| crystal | space group | system | theory | E_vac − E_VBM [eV] |
|---|---|---|---|---|
| monoclinic Mg5O6Sr | C2/m | (11-1) surface plane, from the bulk band edges | ML-r2SCAN meta-GGA | 4.45 |
| monoclinic Co3F8Ni | C2/c | (110) surface plane, from the bulk band edges | ML-HSE06 hybrid DFT | 7.94 |
| orthorhombic LuMgS4Y | Imma | (121) surface plane, from the bulk band edges | ML-HSE06 hybrid DFT | 6.55 |
| LiMgVO4 | I-4 | (103) surface, from the bulk band edges | ML-HSE06 hybrid DFT | 9.12 |
| tetragonal GeO6Pb2Zr | I4mm | (100) surface plane, from the bulk band edges | ML-r2SCAN meta-GGA | 6.07 |
| monoclinic Cs2Li2P2Se6 | P21/c | (100) surface plane, from the bulk band edges | ML-r2SCAN meta-GGA | 4.69 |
| orthorhombic Cl3CsCu | C2221 | (110) surface plane, from the bulk band edges | ML-r²SCAN+rVV10 | 5.95 |
| monoclinic F3N2P | P21/m | (001) surface plane, from the bulk band edges | ML-HSE06 hybrid DFT | 9.14 |
| tetragonal BiFS | P4/nmm | (001) surface plane, from the bulk band edges | ML-r2SCAN meta-GGA | 6.39 |
| monoclinic FeLiO2 | C2/m | (10-1) surface plane, from the bulk band edges | ML-HSE06 hybrid DFT | 6.10 |
| monoclinic Mg2Mn4O12Sc3 | C2/c | (510) surface plane, from the bulk band edges | ML-HSE06 hybrid DFT | 5.89 |
| monoclinic O4Sc2 | C2/m | (001) surface plane, from the bulk band edges | ML-HSE06 hybrid DFT | 7.02 |
| trigonal O8Se2TlY | P-3m1 | (10-10) surface plane, from the bulk band edges | ML-HSE06 hybrid DFT | 9.18 |
| monoclinic Hg2Mg3O6Zn | Pc | (102) surface plane, from the bulk band edges | ML-r2SCAN meta-GGA | 5.79 |
| Ca2SnO4 | I4/mmm | (110) surface, from the bulk band edges | ML-r2SCAN meta-GGA | 6.35 |
| rhombohedral Ba2BrN | R-3m | (20-25) surface plane, from the bulk band edges | ML-HSE06 hybrid DFT | 2.93 |
| orthorhombic As2O10SrV2 | Fdd2 | (101) surface plane, from the bulk band edges | ML-r²SCAN+U | 6.75 |
| tetragonal BaMg3O4 | P4/mmm | (110) surface plane, from the bulk band edges | ML-HSE06 hybrid DFT | 4.65 |
| monoclinic CaO6P2 | C2/m | (010) surface plane, from the bulk band edges | ML-r2SCAN meta-GGA | 8.77 |
| Rb2Be3Se4 | Ibam | (211) surface, from the bulk band edges | ML-r²SCAN+rVV10 | 5.01 |
| Sr2CuFeO3Se | P4/nmm | (001) surface, from the bulk band edges | ML-HSE06 hybrid DFT | 4.66 |
| monoclinic Ga2N3Si | C2/m | (101) surface plane, from the bulk band edges | ML-r2SCAN meta-GGA | 5.61 |
| monoclinic Bi3CrGaO9 | C2/m | (20-1) surface plane, from the bulk band edges | ML-r2SCAN meta-GGA | 6.37 |
| cubic N2Ti | Pa-3 | (201) surface plane, from the bulk band edges | ML-r2SCAN meta-GGA | 4.76 |
| orthorhombic Ca3In2Sb4 | Pnnm | (011) surface plane, from the bulk band edges | ML-HSE06 hybrid DFT | 3.82 |
| LiBF4 | P3121 | (11-22) surface, from the bulk band edges | ML-r2SCAN meta-GGA | 10.25 |
| NaCa3SiS3 | I-43m | (111) surface, from the bulk band edges | ML-HSE06 hybrid DFT | 4.08 |
| tetragonal LiMgMnMoO4 | I-4m2 | (100) surface plane, from the bulk band edges | ML-HSE06 hybrid DFT | 3.57 |
| rhombohedral Ga2RaS7Sb2 | R32 | (0001) surface plane, from the bulk band edges | ML-HSE06 hybrid DFT | 5.00 |
| monoclinic CrO5Sn2 | P21/c | (100) surface plane, from the bulk band edges | ML-HSE06 hybrid DFT | 5.71 |
| orthorhombic AgC2N3 | Pnma | (011) surface plane, from the bulk band edges | ML-HSE06 hybrid DFT | 6.93 |